Values estimated by a neural network for materials that may not exist (not first-principles results).

When amorphous C84H16 at 1.914 g/cm³ is calculated with ML-r2SCAN+rVV10 (remark: a learned potential made the glass), the elastic modulus is 178 GPa. When amorphous phosphorus pentoxide is calculated with ML-r2SCAN+rVV10 (remark: a learned potential made the glass), the elastic modulus is 55 GPa.